Machine-learning estimates, not calculations

Calculations on Fm-3m Au(110) on Pm-3n Nb3Te(100) with ML-estimated r2SCAN+rVV10 yield an ideal work of separation (W_sep) of 3.36 J m-2.
Calculations on Hf(0001) on TiO2(101) (rutile structure) with ML-estimated r2SCAN+rVV10 (remark: this method failed a lab check: a work of adhesion's change between two substrates) yield a separation work of 3.04 J m-2.
With ML-estimated r2SCAN+rVV10, we obtain for the NdSe(100)/MgCu2(111) interface an ideal work of separation (W_sep) of 1.68 J m-2.
With ML-estimated r2SCAN+rVV10, we obtain for the LaGa2(10-11)/tetragonal GeO2(100) interface (remark: this method failed a lab check: work of separation) an ideal work of separation (W_sep) of 1.52 J m-2.
With ML-estimated r2SCAN+rVV10, we obtain for the As2Se3(010)/BaSnO3(100) interface an ideal work of separation (W_sep) of 0.41 J m-2.
With ML-estimated r2SCAN+rVV10, we obtain for the Mo2GaC(0001)/CaH2(001) interface (remark: this method failed a lab check: work of separation) an ideal work of separation (W_sep) of 2.05 J m-2.
Calculations on the SrZn2As2(0001)/Sb2Te2Se(0001) interface with ML-estimated r2SCAN+rVV10 yield an ideal work of separation (W_sep) of 0.49 J m-2.
With ML-estimated r2SCAN+rVV10, we obtain for the NiAs(10-10)/TaAs(001) interface an ideal work of separation (W_sep) of 3.1 J m-2.